Calculated results with some random noise added

formula & system & method & remark & binding energy in the neutral charge state [eV] \\
\hline
monoclinic HfO2 & one Zr atom in place of a host Hf atom in the first coordination shell of the Ba_Hf substitutional defect & approximate HSE06 & the host may rearrange around Ba_Hf–Zr_Hf(0); the host may rearrange around Ba_Hf(0) & 0 \\